{"formula": "a-TiO2-SiO2-La2O3 (35.6 mol% SiO2 and 14.9 mol% La2O3, balance TiO2)", "xc": "ML-HSE06", "remark": "a learned potential made the glass", "estimated E_g (with band tails) [eV]": 4.57}
{"formula": "a-Se60As28Ge12", "xc": "ML-HSE06", "remark": "a learned potential made the glass", "estimated bandgap without tail states [eV]": 2.29}
{"formula": "a-Se60As18Sb17Ga5", "xc": "ML-HSE06", "remark": "a learned potential made the glass", "estimated bandgap without tail states [eV]": 2.00}
{"formula": "a-S73Sb20Si7", "xc": "ML-HSE06", "remark": "a learned potential made the glass", "estimated bandgap without tail states [eV]": 2.28}
{"formula": "a-S60Sb20Se15As5", "xc": "ML-r2SCAN+D3", "remark": "a learned potential made the glass", "estimated bandgap without tail states [eV]": 1.42}
{"formula": "a-Se67S20Ge13", "xc": "ML-r2SCAN+D3", "remark": "a learned potential made the glass", "estimated bandgap without tail states [eV]": 1.85}
{"formula": "a-Al0.37Ti0.36Te0.27O1.21N0.4", "xc": "ML-r2SCAN", "remark": "a learned potential made the glass", "estimated E_g (with band tails) [eV]": 2.01}
{"formula": "amorphous Ge27Sb9As9Se27Te28", "xc": "ML-HSE06", "remark": "a learned potential made the glass", "estimated bandgap without tail states [eV]": 1.55}
{"formula": "amorphous Y2O3-doped TeO2 (12.4 mol% Y2O3)", "xc": "ML-HSE06", "remark": "a learned potential made the glass", "estimated E_g (with band tails) [eV]": 3.58}
{"formula": "a-SrO-SiO2-La2O3 (38.3 mol% SiO2 and 3.6 mol% La2O3, balance SrO)", "xc": "ML-r2SCAN", "remark": "a learned potential made the glass", "estimated E_g (with band tails) [eV]": 4.02}
{"formula": "amorphous Al64Si36 oxynitride with 39% N", "xc": "ML-HSE06", "remark": "a learned potential made the glass", "estimated E_g (with band tails) [eV]": 4.17}
{"formula": "a-La0.73Si0.27O1.36N0.19", "xc": "ML-HSE06", "remark": "a learned potential made the glass", "estimated E_g (with band tails) [eV]": 4.31}
{"formula": "a-Te50Ga22Se17Sb11", "xc": "ML-HSE06", "remark": "a learned potential made the glass", "estimated bandgap without tail states [eV]": 1.55}
{"formula": "amorphous As51Ti49 oxynitride with 18% N", "xc": "ML-r2SCAN", "remark": "a learned potential made the glass", "estimated E_g (with band tails) [eV]": 2.16}
{"formula": "a-S81Sb11As5Si3", "xc": "ML-r2SCAN+D3", "remark": "a learned potential made the glass", "estimated bandgap without tail states [eV]": 1.88}
{"formula": "a-Si0.94Al0.06O1.09N0.59", "xc": "ML-HSE06", "remark": "a learned potential made the glass", "estimated E_g (with band tails) [eV]": 4.72}